Estimates, from a fitted model

# ML-estimated energy gap [electronvolts]; ML-estimated atomic volume [Å³]; ML-estimated bulk modulus B [GPa]
K$_{2}$Be$_{1.95}$Zn$_{0.05}$Si$_{6}$O$_{15}$ | 7.6 13.09 64
Zn0.04Cu0.96O | 1.5 10.49 130
SiC$_{4}$O$_{4}$ | 4.9 16.00 23
Rb$_{0.8}$Cs$_{1.2}$SrSe$_{2}$O$_{8}$ (R$\bar{3}$m) | 5.0 17.93 32
Si$_{0.92}$Pd$_{0.08}$P | 1.2 19.09 77
Ce$_{2}$S$_{2.9}$O$_{0.1}$ | 1.7 24.3 75
Sb$_{2}$Se$_{0.25}$S$_{2.75}$ | 1.6 24.6 29
Cu3Bi6IO10 (Pnma) | 1.8 17.50 50
Ge0.33Pb0.67Se | 0.39 27.2 47
AgGe2Te4Mo (I-42d) | 0.61 27.1 33
Cs4Ge(TiSe3)4 | 0.9 30.3 19
LaNi2AlO8 | 1.5 11.58 130
Rb$_{2}$SnBr$_{5.73}$I$_{0.27}$ | 2.5 34.8 12
Rb$_{4}$MnAg$_{4}$Pd$_{2}$Cl$_{14}$ | 1.8 26.8 21
CoI$_{3}$ | 1.8 33.9 14
Cd0.85Ba0.15Se (F-43m) | 1.9 28.5 49
K$_{2}$TaAgSe$_{4}$ | 2.3 30.6 16
Sr5Ho8Zn4O21 (I4/m) | 4.8 13.39 130
KSmSiSe$_{4}$ | 2.6 28.3 25
KYZnCoS4 | 2.0 22.5 44
CaCI$_{2}$BrO$_{7}$ | 3.9 16.44 28
RbCuZr$_{0.8}$Nb$_{0.2}$S$_{3}$ | 1.3 22.4 43
Ga$_{0.997}$B$_{0.003}$P | 2.2 20.2 90
Cs$_{2}$Pd$_{0.9}$B$_{0.1}$Se$_{8}$ | 1.5 31.7 14
Ho2GeO5 | 5.5 13.74 100
K2Ga2Sb2S9 | 2.4 26.3 20
Ti0.98Mn0.02O2 | 3.1 10.66 210
Zn$_{0.88}$Ca$_{0.12}$O | 3.4 12.56 130
Sc$_{3}$SiAg$_{3}$Se$_{8}$ | 1.4 22.4 60
Rb$_{2}$Al$_{3}$Te$_{4}$ | 2.3 35.3 18
Cd$_{0.9}$Mg$_{0.1}$Te$_{0.85}$Se$_{0.15}$ | 1.6 32.5 42
ScNa3Se2.99O0.01 | 2.2 24.8 31